Predictions of a model fitted to DFT for real and hypothetical materials (not simulated directly):

Ca₄Sb₃O₁₀ (space group I4/mmm) was studied in ML-r2SCAN, where its interband ε2 (5 eV) equals 1.89.

PtZnSr₃O₆ (space group R3̄c) was studied in ML-r2SCAN, where its distance to the next conduction band equals 0.00 eV.

Sc₅Bi₃O₁₂ (space group Ia3̄d) was studied in ML-r2SCAN, where its bulk over shear modulus equals 2.27.

Within ML-r2SCAN+U, VNiMg₁₄O₁₆ (space group Pmmm) is found to have an estimated band gap with spin-orbit coupling of 1.88 eV.

Within ML-r2SCAN+rVV10, InPOS₃ (space group P1) is found to have a zero point energy of 57.0 meV/atom.

Within ML-r2SCAN, Sn₃Cd₂ZnSr₃Se₁₂ (space group Pnnm) is found to have a vibrational free energy (1000 K) of -482 meV/atom.

Al₄GaIr (space group I4₁/amd) was studied in ML-r2SCAN, where its elastic constant (C13) equals 83 GPa.

MnY₂N₃ (space group P1̄) was studied in ML-r2SCAN, where its elastic constant (C33) equals 291 GPa.